Machine-learning estimates, not calculations

With ML-HSE06, we obtain for a single Hf vacancy adjacent to one N atom in place of a host O atom in monoclinic HfO2 a E_B (neutral) of 4.17 eV.